# Machine-learning estimates for possibly hypothetical materials (not calculations)

Within ML-r2SCAN+rVV10, amorphous Zn36Te34S25In5 oxide (remark: a learned potential made the glass) is found to have a Young's modulus of 51.2 GPa.

Within ML-r2SCAN+rVV10, amorphous 62.6Ta2O5–37.4ZrO2 (mol%) (remark: a learned potential made the glass) is found to have a Young's modulus of 99 GPa.

amorphous Sn43In25Ga23Al9 oxide was studied in ML-r2SCAN+rVV10 (remark: a learned potential made the glass), where its Young's modulus equals 124 GPa.

amorphous Ba22Se78 was studied in ML-r2SCAN+rVV10 (remark: a learned potential made the glass), where its Young's modulus equals 20.0 GPa.